# Machine-learning estimates for real and hypothetical materials

ML-r2SCAN+rVV10 gives amorphous silicon magnesium oxynitride (Si0.57Mg0.43O0.388N0.788) (remark: a learned potential made the glass) a formation energy per atom (E_form) of -1.7 eV/atom.
ML-r2SCAN gives La3Nb on an a-HfSiO4 substrate (remark: a learned potential made the glass; this method failed a lab check) a gate electrode EWF of 3.7 eV.